Estimated by a model fitted to DFT

[ML-DFT (r2SCAN)] ZrO2 (space group P42/nmc), vanadium migration by the interstitial mechanism, tetragonal, charge +1: migration barrier = 2.21 eV
[ML-HSE06] C (space group Fd-3m), S migration by the interstitial mechanism, diamond-cubic, charge +2: activation energy for migration = 2.48 eV
[ML-HSE06] 4H-SiC, Cl on C's site next to Sb on Si's site: complex binding energy, Cl_C(0) + Sb_Si(+1) → Cl_C–Sb_Si(+1) = 0.72 eV
[ML-predicted HSE06] α-Al2O3, Li occupying one Al site adjacent to the S_O substitutional defect (remark: shallow levels aren't counted): position of the 0/-1 level above the VBM = 2.65 eV
[ML-estimated HSE06] Si-I, one Mn atom in an interstitial position directly beside In on the Si sublattice (remark: shallow levels aren't counted): E(+1/0) − E_VBM = 0.84 eV
[surrogate HSE06] β-Si3N4, complex of Ta substituting for Si and an interstitial H atom at nearest-neighbour separation (remark: shallow levels aren't counted): charge transition level (-1/-2) below the conduction band minimum = 0.63 eV
[ML-r2SCAN] WSe2 (space group P63/mmc), mobile interstitial Ta with charge +1, bulk 2H: migration barrier = 1.72 eV
[surrogate HSE06] cubic CeO2, Zr_Ce substitutional defect next to the N_i defect (remark: shallow levels aren't counted): transition level above valence band (+1/0) = 2.23 eV
[estimated HSE06] bixbyite In2O3, Mo on In's site next to Ta on In's site: complex binding energy for total charge +5 = -1.78 eV
[ML-predicted HSE06] wurtzite ZnO, nearest-neighbor pair of an extra, interstitial Zn atom and a Li atom occupying a Zn site: binding energy of the pair in charge state +1 = 2.31 eV
[ML-HSE06] h-BN (space group P63/mmc), C on N's site next to Hf on B's site: binding energy for E_F pinned at the conduction band's bottom = -0.45 eV
[surrogate HSE06] sphalerite (ZnS), interstitial Mn beside Ge replacing a Zn atom: binding energy with pair and constituents neutral = 0.67 eV
[ML-estimated HSE06] wurtzite AlN, one Nb atom in place of a host Al atom as a nearest neighbour of the N vacancy (remark: shallow levels aren't counted): transition level above valence band (+1/0) = 3.34 eV
[ML-HSE06] orthorhombic Si2N2O, As_N-Cl_i pair: binding energy (positive if they attract) (As_N(-2) + Cl_i(-1) → As_N–Cl_i(-3)) = 0.65 eV
[estimated HSE06] GeO2 (space group P3121), C_O-V_O pair in charge state -2, α-quartz: migration enthalpy = 3.56 eV
[ML-estimated HSE06] InP (space group F-43m), Mn_In–V_In complex carrying total charge -3, zinc-blende: migration barrier = 1.71 eV
[estimated HSE06] wurtzite BeO (space group P63mc), Cu on Be's site next to a vacancy of Be (remark: shallow levels aren't counted): transition level above valence band (-2/-3) = 5.54 eV
[surrogate HSE06] ferroelectric orthorhombic HfO2, interstitial Fe next to interstitial O: complex binding energy for total charge +4 = 0.32 eV
[surrogate HSE06] quartz (SiO2) (space group P3221), Na_i defect and F on the O sublattice on neighbouring sites (remark: shallow levels aren't counted): ε(+2/0) − E_V = 3.79 eV
[ML-predicted HSE06] InGaZnO4 (space group P2/m), one K atom in place of a host In atom next to Be substituting for Zn, an ordered alloy (remark: shallow levels aren't counted): transition level above valence band (+2/+1) = 0.15 eV
[surrogate HSE06] rock-salt MgO, Ag on Mg's site next to C on O's site: defect-pair binding energy for Ag_Mg(0) + C_O(+3) → Ag_Mg–C_O(+3) = 2.63 eV
[surrogate r2SCAN] Y2O3, Si_O-V_O pair in charge state -2, bixbyite: migration barrier = 3.07 eV
[ML-predicted HSE06] HfZrO4 (space group Pc), B on Zr's site next to Li on Zr's site, an ordered alloy: energy released by the reaction B_Zr(+1) + Li_Zr(0) → B_Zr–Li_Zr(+1) = 1.59 eV
[surrogate HSE06] zinc-blende SiGe (space group F-43m), nearest-neighbor pair of a Ba_Ge substitution and boron in place of one germanium atom, an ordered alloy (remark: shallow levels aren't counted): E(-1/-2) − E_VBM = 1.03 eV
[estimated HSE06] zinc-blende GaAs (space group F-43m), Se_As-Si_As complex: binding energy with pair and constituents neutral = 1.63 eV
[ML-estimated HSE06] zircon-type ZrSiO4, complex of a Hf_Si substitution and Ti in place of one Si atom: defect-pair binding energy for Hf_Si(+1) + Ti_Si(0) → Hf_Si–Ti_Si(+1) = 0.19 eV
[ML-estimated HSE06] Ge, Mo atom at an interstitial site in the +2 charge state, diamond-cubic: migration energy = 1.17 eV
[ML-HSE06] hexagonal La2O3, C on O's site next to interstitial Cr: energy lowering upon pairing, C_O(0) + Cr_i(+1) → C_O–Cr_i(+1) = 1.7 eV
[estimated HSE06] zinc-blende GaP (space group F-43m), complex of an interstitial Ni atom and C substituting for Ga at nearest-neighbour separation: binding energy (positive if they attract) (C_Ga(-1) + Ni_i(0) → C_Ga–Ni_i(-1)) = 0.97 eV
[ML-estimated r2SCAN] GaN (space group P63mc), interstitial Zr diffusion, wurtzite, charge +2: long-range migration barrier = 1.73 eV